compound, space group, system, method, remark, result
AcOF, C2/m, actinium self-interstitial (Ac_i), ML-r²SCAN with HSE06 band edges, further charges may be stable, transition level above valence band (+1/0) 4.8 eV
HfSb on amorphous SiO2, -, -, ML-r²SCAN, a learned potential made the glass, unrelaxed work of separation 0.4 J/m²
Ag3NMoO3, R3c, nitrogen vacancy (V_N), ML-DD-RSH-CAM, further charges may be stable, transition level above valence band (0/-1) 2.4 eV
MgF2 (101) (rutile structure) covered by Na (110), -, -, ML-r²SCAN+rVV10, this method failed a lab check, work of separation 0.4 J/m²
(111)-oriented Sc2GaLa4 surface, Fd-3m, -, ML-RPBE, -, adsorption energy of H by RPBE -0.8 eV
In2ScTe5, I4/mmm, -, ML-r²SCAN+rVV10, -, estimated band gap 0.0 eV
As0.15Te0.25Se0.45S0.15 glass, -, -, ML-r²SCAN with HSE06's shift, a learned potential made the glass; this method failed a lab check, estimated Tauc gap 1.0 eV
I41/amd YSi2 (101)/P42/nmc ZrO2 (001) interface, -, -, ML-r²SCAN+rVV10 with HSE06 band edges, this method failed a lab check, electron barrier 1.0 eV